Surrogate-model predictions

Q: What does ML-predicted r2SCAN+rVV10 give for PbBr2(001)/ScNbO4(010)?
A: The work of separation is 0.37 J/m².

Task: estimate the ML-predicted r2SCAN+rVV10 result for K2Se3(110)/ZrS2(0001).
Answer: work of separation 0.31 J/m²

Q: What does ML-predicted r2SCAN+rVV10 give for P-6m2 NbN(10-10) on P63/mmc CuScO2(11-20) (remark: this method failed a lab check: work of separation)?
A: The work of separation is 0.97 J/m².

Task: estimate the ML-predicted r2SCAN+rVV10 result for TaN(10-10) (P-62m)/InF3(0001) (remark: this method failed a lab check: work of separation).
Answer: work of separation 2.43 J/m²

Q: What does ML-predicted r2SCAN+rVV10 give for the interface between Os(0001) and Li2CO3(001) (remark: this method failed a lab check: a work of adhesion's change between two substrates)?
A: The work of separation is 0.46 J/m².

Q: What does ML-predicted r2SCAN+rVV10 give for Al(100)/TiS3(101) (remark: this method failed a lab check: work of separation)?
A: The work of separation is 0.81 J/m².

Task: estimate the ML-predicted r2SCAN+rVV10 result for Au(100)/SrTe(100) (remark: this method failed a lab check: work of separation).
Answer: work of separation 1.13 J/m²

Q: What does ML-predicted r2SCAN+rVV10 give for Nb5Si3(101)/monoclinic MoO2(100)?
A: The work of separation is 2.83 J/m².